Estimates for ideal, clean interfaces

According to ML-r2SCAN+rVV10, C15 YNi2(100)/β-W(100) has an ideal work of separation of 5 J/m². At the ML-r2SCAN+rVV10 level, Pnma Ca3SiO(100) on Fm-3m RbCl(110) shows an ideal work of separation of 0.5 J/m². At the ML-r2SCAN+rVV10 level, orthorhombic Ir2Si(001)/rock-salt ErAs(100) shows an ideal work of separation of 2.5 J/m². According to ML-r2SCAN+rVV10, tetragonal CaMoO4(112)/monoclinic LuTaO4(010) has an ideal work of separation of 1.1 J/m². According to ML-r2SCAN+rVV10, tetragonal ZnGa2Te4(100)/rocksaline MgMoN2(10-12) has an ideal work of separation of 0.9 J/m². According to ML-r2SCAN+rVV10, Pnnm Pd2B(101) on Pm-3m Rb3AuO(110) (remark: this method failed a lab check: work of separation) has an ideal work of separation of 0.9 J/m². At the ML-r2SCAN+rVV10 level, hexagonal WSe2(0001)/monoclinic Ag2SiS3(10-1) shows an ideal work of separation of 0.3 J/m². At the ML-r2SCAN+rVV10 level, Fm-3m LiH(100) on Fm-3m Tl2PtCl6(111) shows an ideal work of separation of 0.5 J/m². According to ML-r2SCAN+rVV10, cubic SnTe(111)/cubic ZnS(111)B has an ideal work of separation of 0.6 J/m². According to ML-r2SCAN+rVV10, cubic Tl2PtCl6(110)/SiO2(100) (P4_12_12) has an ideal work of separation of 1.2 J/m². At the ML-r2SCAN+rVV10 level, β′-NbRu(101)/bcc K(110) shows an ideal work of separation of 1.2 J/m². At the ML-r2SCAN+rVV10 level, orthorhombic Ni3B(010)/rhombohedral Ge4As2Te7(0001) (remark: this method failed a lab check: work of separation) shows an ideal work of separation of 2.6 J/m².